{"formula": "CaAgAu4", "sg": "C2/m", "xc": "ML-r2SCAN", "lowest free-carrier plasma energy [eV]": 4.93}
{"formula": "Li3Rh2PuS6", "sg": "P21", "xc": "ML-r2SCAN shifted to the HSE06 gap", "real refractive index (589 nm)": 3.37}
{"formula": "FrNdW2S8", "sg": "C2/c", "xc": "ML-r2SCAN", "elastic modulus (E) [GPa]": 22.6}
{"formula": "CdMn3O7", "sg": "R-3", "case": "T/K = 300", "xc": "ML-r2SCAN+U", "heat-capacity-weighted phonon–phonon linewidth in per cent of frequency": 0.82}
{"formula": "Mg4Zr3Cr8PdS24", "sg": "C2/m", "xc": "ML-r2SCAN", "universal anisotropic index": 0.62}
{"formula": "K2Ba2FeSb3O12", "sg": "Pmn21", "xc": "ML-r2SCAN+U", "volume [Å³/atom]": 13.4}
{"formula": "Y8As3PW3S6", "sg": "Pca21", "xc": "ML-r2SCAN", "interband contribution to ε_2 at 2 eV": 9.4}
{"formula": "VGe", "sg": "P213", "xc": "ML-r2SCAN", "T_D [K]": 459}
{"formula": "Mg8ScSn2", "sg": "Immm", "xc": "ML-r2SCAN", "elastic modulus (E) [GPa]": 55}
{"formula": "Y4OsRu2Zn", "sg": "R-3m", "xc": "ML-r2SCAN", "R at λ = 633 nm [%]": 52.7}
{"formula": "Sn4B3O3", "sg": "Imm2", "xc": "ML-r2SCAN+rVV10", "elastic constant C13 [GPa]": 18}
{"formula": "La7Cu21Si14Ag5Hg2", "sg": "Pccm", "xc": "ML-r2SCAN", "interband contribution to ε_2 at 5 eV": 8.13}